potassium calcium niobate [P2<sub>1</sub>/m]
functional: ML-r²SCAN
phonon band centre: 343 cm-1

CN<sub>2</sub>S<sub>2</sub>Tb<sub>2</sub> [P-3m1]
functional: ML-r²SCAN
phonon band centre: 379 cm-1

NiO<sub>2</sub>Rb<sub>2</sub> [I4/mmm]
functional: ML-r²SCAN+U
phonon band centre: 211 cm-1

Al<sub>2</sub>Ba<sub>3</sub>P<sub>4</sub> [C2/c]
functional: ML-r²SCAN+rVV10
phonon band centre: 195 cm-1

B<sub>2</sub>HfNiO<sub>6</sub> [P2/c]
functional: ML-r²SCAN+U
phonon band centre: 538 cm-1

GaO<sub>16</sub>ScTiW<sub>6</sub>Zn [P6<sub>3</sub>/mmc]
functional: ML-r²SCAN+U
phonon band centre: 372 cm-1

Ca<sub>3</sub>F<sub>6</sub>O<sub>6</sub>S<sub>12</sub>Se<sub>2</sub>Te<sub>4</sub> [P-1]
functional: ML-r²SCAN+rVV10
phonon band centre: 267 cm-1

Pt<sub>3</sub>Si [Pm-3m]
functional: ML-r²SCAN
phonon band centre: 144 cm-1

Ag2GeO3 [Imm2]
functional: ML-r²SCAN
phonon band centre: 287 cm-1

Cu<sub>2</sub>Ge<sub>3</sub>O<sub>8</sub> [C2/m]
functional: ML-r²SCAN+U
phonon band centre: 402 cm-1

Cu<sub>2</sub>GaS<sub>2</sub>Se<sub>2</sub>Zn [C2]
functional: ML-r²SCAN
phonon band centre: 179 cm-1

Ca<sub>3</sub>O<sub>3</sub>P [Cmcm]
functional: ML-r²SCAN
phonon band centre: 291 cm-1